Learned estimates of DFT results for real and hypothetical materials:

With ML-HSE06 hybrid DFT, we obtain for KCu$_2$ZrS$_4$ (Ama2) a formation energy from the elements of -1.1 eV per atom.
Calculations on a (111) slab of CsBaTa$_2$O$_6$F (P4/mmm) with ML-r2SCAN meta-GGA yield a surface energy per unit area of 0.8 J m⁻².